Approximate values from a learned model

With ML-DFT-r2SCAN, we obtain for RuAl3 (#136) (for T = 300 K) a phonon thermal conductivity of the isotopically pure crystal of 7.1 W/m·K.

Calculations on Zr10Cu7Pd2Pt2 (#157) with ML-DFT-r2SCAN yield a predicted VBM–CBM gap of 0.00 eV.

Calculations on Ra3TeO6 (#148) with ML-HSEsol yield an electronic dielectric constant of 3.52.

With ML-DD-RSH-CAM, we obtain for a vanadium-on-Y substitution in BaY2Si2O7F2 (#2) (remark: further charges may be stable) a (1+/0) thermodynamic transition level above the valence band edge of 2.56 eV.